a-Ga₁₃Se₈₇ was studied in ML-HSE06 (remark: a learned potential made the glass), where its predicted bandgap energy with band tails omitted equals 1.90 eV.
a-TeTiOxNy (Te:Ti = 72:28, O:N = 71:29) was studied in ML-r2SCAN (remark: a learned potential made the glass), where its formation energy per atom equals -1.41 eV atom⁻¹.